Estimated by a model fitted to DFT

| Compound | Functional | Remark | Work of separation [J/m²] |
|---|---|---|---|
| film of Rh (111) on SrTiO$_{3}$ (100) | ML-predicted r2SCAN+rVV10 | this method failed a lab check: work of separation | 1.7 |
| film of ZrRu (110) on InSb (110) | ML-predicted r2SCAN+rVV10 | this method failed a lab check: work of separation | 2.1 |
| Cd(0001) on BaO-ended BaTiO3(001) (cubic perovskite structure) | ML-predicted r2SCAN+rVV10 | this method failed a lab check: a work of adhesion's change between two substrates | 0.5 |
| film of GdGaO$_{3}$ (001) on Sr$_{3}$V$_{2}$O$_{8}$ (01$\bar{1}$2) | ML-predicted r2SCAN+rVV10 | - | 1.8 |
| film of La$_{2}$Zr$_{2}$O$_{7}$ (110) on K$_{2}$Se$_{3}$ (100) | ML-predicted r2SCAN+rVV10 | - | 0.5 |
| film of LaGa$_{2}$ (10$\bar{1}$1) on Pt (110) | ML-predicted r2SCAN+rVV10 | - | 4.4 |
| film of SrO (100) on PtS (001) | ML-predicted r2SCAN+rVV10 | - | 0.5 |
| film of RbO (011) on SnNb$_{2}$O$_{6}$ (100) | ML-predicted r2SCAN+rVV10 | - | 0.4 |
| P43212 Cu2S(101) on C2/m Gd3BiO3(100) | ML-predicted r2SCAN+rVV10 | - | 1.1 |
| film of Ti$_{2}$C (100) on Fe (100) | ML-predicted r2SCAN+rVV10 | - | 3.6 |
| film of SmRh (111) on Rb$_{2}$O (111) | ML-predicted r2SCAN+rVV10 | this method failed a lab check: work of separation | 1.5 |
| film of CoPt (101) on Cu$_{3}$Au (111) | ML-predicted r2SCAN+rVV10 | - | 3.6 |
| film of Ca (111) on ZrTe$_{5}$ (010) | ML-predicted r2SCAN+rVV10 | - | 1.9 |
| Cd (0001)/rutile-structured TiO$_{2}$ (110) interface | ML-predicted r2SCAN+rVV10 | this method failed a lab check: a work of adhesion's change between two substrates | 0.8 |
| film of HoRh (100) on Pb (111) | ML-predicted r2SCAN+rVV10 | - | 2.5 |
| film of NdPt$_{2}$ (111) on HoAuSn (110) | ML-predicted r2SCAN+rVV10 | this method failed a lab check: work of separation | 2.7 |
| film of TiRe (110) on YSi (001) | ML-predicted r2SCAN+rVV10 | - | 3.1 |
| Cmc21 MoP2(111) on Fd-3m LuRh2(111) | ML-predicted r2SCAN+rVV10 | - | 3.6 |
| film of TiN (100) on CsN$_{3}$ (112) | ML-predicted r2SCAN+rVV10 | this method failed a lab check: work of separation | 1.1 |
| R-3 ZnGeO3(0001) on R-3m RbHoSe2(0001) | ML-predicted r2SCAN+rVV10 | - | 0.4 |
| film of Na (100) on CoGa$_{3}$ (100) | ML-predicted r2SCAN+rVV10 | - | 1.3 |
| film of V$_{3}$Ge (110) on YGe$_{3}$ (010) | ML-predicted r2SCAN+rVV10 | - | 4.7 |
| film of PbI$_{2}$ (0001) [4H polytype] on CaS (100) | ML-predicted r2SCAN+rVV10 | - | 0.2 |
| Fd-3m ScNi2(100) on I4/mcm TiSb2(110) | ML-predicted r2SCAN+rVV10 | - | 3 |